Estimated by a model fitted to DFT

{"compound": "4H-SiC", "system": "vacancy-assisted Sn on C sites (with V_C) in the +2 charge state", "method": "estimated HSE06", "long-range migration barrier [eV]": 6.88}
{"compound": "bixbyite Y2O3", "system": "interstitially diffusing Hf with charge 0", "method": "ML-predicted r2SCAN", "diffusion barrier [eV]": 1.79}
{"compound": "crystalline InGaZnO4, with Ga and Zn ordered in rows", "system": "Si on In's site next to interstitial F", "method": "surrogate HSE06", "binding energy (Fermi level at the conduction band's bottom) [eV]": 0.56}
{"compound": "wurtzite ZnO", "system": "Ge on the Zn site next to a C_i interstitial", "method": "surrogate HSE06", "binding energy (positive if they attract) (Ge_Zn(+2) + C_i(+2) → Ge_Zn–C_i(+4)) [eV]": -1.91}
{"compound": "periclase (MgO)", "system": "Sc on Mg's site next to Te on O's site", "method": "estimated HSE06", "remark": "shallow levels aren't counted", "ε(+4/+3) above the valence band maximum [eV]": 0.05}
{"compound": "θ-Al2O3", "system": "Ga_Al-Sn_Al complex", "method": "ML-estimated HSE06", "binding energy when E_F lies at mid-gap [eV]": 0}
{"compound": "zinc-blende InP", "space_group": "F-43m", "system": "F_i defect immediately neighbouring one S atom in place of a host P atom", "method": "ML-HSE06", "binding energy for S_P(+1) + F_i(-1) → S_P–F_i(0) [eV]": 0.49}
{"compound": "zinc-blende GaAs", "system": "Te_As-As_i complex", "method": "estimated HSE06", "remark": "shallow levels aren't counted", "+2/+1 thermodynamic level (from VBM) [eV]": 0.33}
{"compound": "diamond cubic Si", "space_group": "Fd-3m", "system": "Mn_i defect with Sn at a site normally held by Si as its nearest neighbour", "method": "estimated HSE06", "charge-neutral pair binding energy [eV]": 0.1}
{"compound": "bixbyite In2O3", "system": "P substituting for In directly beside the Na interstitial", "method": "ML-HSE06", "remark": "shallow levels aren't counted", "depth of the +2/+1 level below the CBM [eV]": 0.51}
{"compound": "HfZrO4", "space_group": "Pc", "system": "Se substituting for O next to an extra, interstitial Na atom, an ordered alloy", "method": "ML-estimated HSE06", "complex binding energy, Se_O(+6) + Na_i(+1) → Se_O–Na_i(+7) [eV]": -0.6}
{"compound": "GeO2", "space_group": "P3121", "system": "S(i)(-2), α-quartz", "method": "ML-HSE06", "rate-limiting migration barrier [eV]": 0.48}
{"compound": "polar orthorhombic HfO2", "system": "N substituting for O next to Mn on the Hf sublattice", "method": "ML-estimated HSE06", "pair binding energy for a Fermi level at the host's own trapped hole's level [eV]": -0.12}
{"compound": "rutile SnO2", "space_group": "P42/mnm", "system": "Ca on Sn's site next to Si on Sn's site", "method": "estimated HSE06", "remark": "shallow levels aren't counted", "energy of the 0/-1 transition above the valence band top [eV]": 1.08}
{"compound": "tetragonal SrTiO3", "system": "nearest-neighbour pair of a vacancy on the O sublattice and one Fe atom in place of a host Sr atom", "method": "ML-estimated HSE06", "binding energy for Fe_Sr(+1) + v_O(+2) + h⁺ → Fe_Sr–v_O(+4) [eV]": 0.22}
{"compound": "bulk 2H-WS2", "system": "interstitial Fe beside a Li_W substitution", "method": "ML-predicted HSE06", "remark": "shallow levels aren't counted", "E_C − ε(0/-1) [eV]": 1.19}